- junction between Al0.375Ga0.625As0.8125P0.1875 and In0.25Al0.3125Ga0.4375As0.75P0.25 grown on In0.3125Ga0.6875Sb(110): ML-HSE06+SOC (remark: this method failed a lab check) valence band offset ΔEv (positive if lower in In0.25Al0.3125Ga0.4375As0.75P0.25) 0.05 eV
- junction between InAs0.375P0.5625Sb0.0625 and Al0.375Ga0.625As0.375Sb0.625 grown on GaSb(001): ML-HSE06+SOC (remark: this method failed a lab check) valence band offset ΔEv (positive if lower in Al0.375Ga0.625As0.375Sb0.625) -0.39 eV
- ZnO/In0.25Ga0.75N on GaN(0001): ML-HSE06+SOC (remark: this method failed a lab check) valence band offset ΔEv (positive if lower in In0.25Ga0.75N) -0.15 eV
- In0.375Ga0.625As/Zn0.5Mg0.5Se0.625Te0.375 on InP(001): ML-HSE06+SOC (remark: this method failed a lab check) valence band offset ΔEv (positive if lower in Zn0.5Mg0.5Se0.625Te0.375) 0.74 eV